| compound | functional | density [g/cm^3] |
|---|---|---|
| amorphous Sb50Sc26Al24 oxynitride with 15% N | an ML model of a learned potential | 4.52 |
| glassy Si0.65Sc0.16Al0.13Y0.06OxNy (N/(N+O) = 0.06) | an ML model of a learned potential | 2.72 |
| glassy Te0.73Al0.21Mg0.06OxNy (N/(N+O) = 0.29) | an ML model of a learned potential | 4.50 |
| amorphous Si51Y30Sc19 oxide | an ML model of a learned potential | 3.48 |
| amorphous Si63Er23Al10Mg4 oxide | an ML model of a learned potential | 3.29 |
| glassy Ge3Sb13Se69Te15 | an ML model of a learned potential | 4.80 |
| glassy Ge29S67Si4 | an ML model of a learned potential | 2.30 |
| glassy Ga11S15Si7Te67 | an ML model of a learned potential | 4.94 |
| glassy Al0.56Si0.37Mg0.07O1.65 | an ML model of a learned potential | 2.61 |
| glassy As22Se8Si8Te62 | an ML model of a learned potential | 5.10 |
| glassy Si0.39Al0.3La0.21Y0.1O1.695 | an ML model of a learned potential | 3.73 |
| glassy As20Ga7Ge20S53 | an ML model of a learned potential | 3.26 |
| amorphous Si19Te60Se21 | an ML model of a learned potential | 4.56 |
| glassy Ti0.61Si0.39O2 | an ML model of a learned potential | 3.23 |
| glassy Ga17Ge11Sb18Se5Te49 | an ML model of a learned potential | 5.49 |
| amorphous Si98Sc2 oxide | an ML model of a learned potential | 2.20 |
| glassy Si0.65Hf0.33Ti0.02O2 | an ML model of a learned potential | 3.49 |
| glassy Si0.96Sr0.04OxNy (N/(N+O) = 0.25) | an ML model of a learned potential | 2.57 |
| glassy Ta0.48Al0.38Si0.14O2.05 | an ML model of a learned potential | 5.04 |
| amorphous Sb8Ge7S85 | an ML model of a learned potential | 2.47 |
| glassy Si0.67Sc0.33O1.835 | an ML model of a learned potential | 2.61 |
| glassy Mg0.77Ta0.23O1.345 | an ML model of a learned potential | 4.81 |
| glassy Ga29S38Se33 | an ML model of a learned potential | 3.68 |
| glassy Si0.58Al0.42OxNy (N/(N+O) = 0.23) | an ML model of a learned potential | 2.67 |
| glassy Si0.48Al0.27Ta0.17La0.08O1.91 | an ML model of a learned potential | 3.59 |
| glassy Ga15Sb23Te62 | an ML model of a learned potential | 5.70 |
| glassy Ti0.37Si0.33Y0.3O1.85 | an ML model of a learned potential | 3.93 |
| amorphous La51As29Ta12Ti8 oxide | an ML model of a learned potential | 5.62 |
| glassy Si0.86Mg0.08Ti0.06OxNy (N/(N+O) = 0.39) | an ML model of a learned potential | 2.69 |
| amorphous Sr57Si43 oxynitride with 34% N | an ML model of a learned potential | 3.89 |
| glassy Ge7S35Sb5Te53 | an ML model of a learned potential | 4.67 |
| glassy Ga8Ge15Se45Te32 | an ML model of a learned potential | 4.72 |